Values estimated by a neural network for real and hypothetical materials (not calculations)

Within ML-HSE06, C11H8IN3O (P-1) is found to have a predicted band gap Eg of 3.14 eV.
Ba2CuH5 (Ama2) was studied in ML-HSE06, where its predicted band gap Eg equals 2.56 eV.
Within ML-HSE06, YZrO2N (P63cm) is found to have a predicted band gap Eg of 3.49 eV.
C12H4I4S4 (P21/c) was studied in ML-HSE06, where its predicted band gap Eg equals 2.96 eV.
NdDyTe2 (P63mc) was studied in ML-HSE06 (remark: 4f levels left out), where its predicted band gap Eg equals 0.00 eV.
Within ML-HSE06, RuZn2Cu (P4/mmm) is found to have a predicted band gap Eg of 0.00 eV.
BaCuAsS3 (Pbam) was studied in ML-HSE06, where its predicted band gap Eg equals 2.25 eV.
KCu2AsS3 (P-1) was studied in ML-HSE06, where its predicted band gap Eg equals 2.20 eV.
Ca3Dy4C26Cl4F2 (P4/nmm) was studied in ML-HSE06 (remark: 4f levels left out), where its predicted band gap Eg equals 0.00 eV.
Within ML-HSE06, ordered In0.75Al0.25Se (P63mc) is found to have a predicted band gap Eg of 1.42 eV.
Within ML-HSE06, AgRu(SO4)2 (C2/m) is found to have a predicted band gap Eg of 2.39 eV.
Ba5Re3O15(VO3) (P63cm) was studied in ML-HSE06, where its predicted band gap Eg equals 4.02 eV.
Ba2NiMnClF7 (P21/m) was studied in ML-HSE06, where its predicted band gap Eg equals 4.72 eV.
CsAu(OH)4 (P-1) was studied in ML-HSE06, where its predicted band gap Eg equals 4.16 eV.
NiV2S6 (C2/m) was studied in ML-HSE06, where its predicted band gap Eg equals 0.00 eV.
MgZrN2 (P3m1) was studied in ML-G0W0 with spin-orbit coupling, where its predicted band gap Eg equals 3.33 eV.